# Output of a DFT surrogate for materials that may not exist (not simulated directly)

Formula, Space group, Theory, Result
Ge2B10Te3H25C20, P-1, ML-r²SCAN+SOC, α (VB spin splitting) 0.000 eV Å
CsPrSe2, "R-3m, rhombohedral", ML-r²SCAN+rVV10 and r²SCAN, intensity of the strongest IR band 654 km/mol
tetragonal ZnGeP2(100)/cubic GaAs(110), -, ML-r²SCAN+rVV10, closest atomic contact across the interface 2.3 Å
Ca5Sc12Si5Ni2Pd2, Pmm2, ML-r2SCAN, Debye-averaged speed of sound 3.5 km/s